Machine-learning estimates, not calculations

{"compound": "tetragonal La2O2Te(102) on rhombohedral RbHoS2(10-11)", "method": "ML-predicted r²SCAN+rVV10", "work per unit area to separate the interface into two free surfaces [J/m^2]": 0.76}
{"compound": "Rh(111) bonded to Ti-terminated Ti2GaC(0001) (211 MAX type)", "method": "ML-predicted r²SCAN+rVV10", "remark": "this method has passed no lab check, and failed one on pairs that react", "reversible work per unit area to separate the interface into two free surfaces [J/m^2]": 6.03}